Estimated by a model fitted to DFT

## cubic CaF2, substitutional Cl impurity at the F site adjacent to a substitutional W impurity at the Ca site
ML-HSE06 results
complex binding energy for Fermi energy at mid-gap (positive means attraction): 0.68 eV